# Machine-learning estimates (not calculations)

YAl0.5In0.5O3/KNbO3 on LaAl0.75In0.25O3(001); an ML model of a dielectric-dependent hybrid+SOC (remark: this method failed a lab check); conduction band offset (KNbO<sub>3</sub> relative to YAl<sub>0.5</sub>In<sub>0.5</sub>O<sub>3</sub>): -3.17 eV
β-Al<sub>x</sub>In<sub>1−x</sub>GaO<sub>3</sub> (x = 0.75)/β-Al<sub>x</sub>In<sub>1−x</sub>GaO<sub>3</sub> (x = 0.5) heterojunction on a (010) β-Al<sub>0.75</sub>Ga<sub>1.25</sub>O<sub>3</sub> substrate; an ML model of a dielectric-dependent hybrid+SOC (remark: this method failed a lab check); conduction band offset (β-Al<sub>0.5</sub>In<sub>0.5</sub>GaO<sub>3</sub> relative to β-Al<sub>0.75</sub>In<sub>0.25</sub>GaO<sub>3</sub>): -0.68 eV